Output of a DFT surrogate for real and hypothetical materials (not first-principles results).

ML-r²SCAN with HSE06 band edges run on potassium metaphosphate (No. 14), Ir substituting for O (IrO), under the most favorable growth conditions for the defect (remark: further charges may be stable) finished: formation energy ΔEf with the Fermi level at the center of the bandgap = 3.3 eV
ML-r²SCAN+rVV10 with HSE06 band edges run on sodium sulphide (No. 225), Nb substituting for Na (NbNa), under the most favorable growth conditions for the defect (remark: further charges may be stable) finished: formation energy ΔEf with the Fermi level at the center of the bandgap = 1.6 eV
an ML model of the study of a defect (r²SCAN, against HSE06's band edges) run on Cd2GeAs4 (No. 62), H interstitial (H_i) (remark: further charges may be stable) finished: defect formation energy E_f (EF at midgap, most favorable chemical potentials) = 1.4 eV
ML-r²SCAN with HSE06 band edges run on Na2CeO3 (C2/c), interstitial O, in the growth that favours it most (remark: further charges may be stable) finished: formation energy ΔEf with the Fermi level at the center of the bandgap = 1.7 eV
ML-r²SCAN with HSE06 band edges run on BaSi2O2N2 (No. 60), K substituting for Ba (KBa), under the most favorable growth conditions for the defect (remark: further charges may be stable) finished: formation energy ΔEf with the Fermi level at the center of the bandgap = 0.6 eV
ML-r²SCAN with HSE06 band edges run on high-temperature monoclinic bismuth phosphate, interstitial O (O_i), under the most favorable growth conditions for the defect (remark: further charges may be stable) finished: formation energy ΔEf with the Fermi level at the center of the bandgap = 2.4 eV
ML-r²SCAN with HSE06 band edges run on BeSnF6 (R-3), Sn on F's site, in the growth that favours it most (remark: further charges may be stable) finished: formation energy ΔEf with the Fermi level at the center of the bandgap = 2.0 eV
ML-r²SCAN with HSE06 band edges run on copper indium sulfide (No. 122), Cr substituting for Cu (CrCu), under the most favorable growth conditions for the defect (remark: further charges may be stable) finished: formation energy ΔEf with the Fermi level at the center of the bandgap = 1.0 eV
an ML model of the study of a defect (r²SCAN, against HSE06's band edges) run on Cd4SeS3 (Pmn21), interstitial H (remark: further charges may be stable) finished: defect formation energy E_f (EF at midgap, most favorable chemical potentials) = 1.2 eV
ML-r²SCAN with HSE06 band edges run on Cd4OS3 (No. 31), H interstitial (H_i), under the most favorable growth conditions for the defect (remark: further charges may be stable) finished: formation energy ΔEf with the Fermi level at the center of the bandgap = 0.1 eV
ML-r²SCAN+rVV10 with HSE06 band edges run on Sb8Se3S9 (No. 2), Er substituting for Sb (ErSb), under the most favorable growth conditions for the defect (remark: further charges may be stable) finished: formation energy ΔEf with the Fermi level at the center of the bandgap = 0.4 eV
an ML model of the study of a defect (r²SCAN, against HSE06's band edges) run on magnesium dimolybdate (No. 14), H interstitial (H_i) (remark: further charges may be stable) finished: defect formation energy E_f (EF at midgap, most favorable chemical potentials) = 0.3 eV
ML-r²SCAN+rVV10 with HSE06 band edges run on BiSbTe3 (No. 62), Te antisite on the Sb site (TeSb), under the most favorable growth conditions for the defect (remark: further charges may be stable) finished: formation energy ΔEf with the Fermi level at the center of the bandgap = 0.6 eV
ML-r²SCAN with HSE06 band edges run on BaNiSnO4 (No. 139), Ni monovacancy (VNi), under the most favorable growth conditions for the defect (remark: further charges may be stable) finished: formation energy ΔEf with the Fermi level at the center of the bandgap = 2.1 eV
ML-r²SCAN with HSE06 band edges run on K2Mo3Te4 (No. 221), Te monovacancy (VTe), under the most favorable growth conditions for the defect (remark: further charges may be stable) finished: formation energy ΔEf with the Fermi level at the center of the bandgap = 2.0 eV
an ML model of the study of a defect (r²SCAN, against HSE06's band edges, with one trapped carrier's self-interaction removed) run on Mg2GeSiN4 (No. 31), Cl interstitial (Cl_i) (remark: further charges may be stable) finished: defect formation energy E_f (EF at midgap, most favorable chemical potentials) = 7.1 eV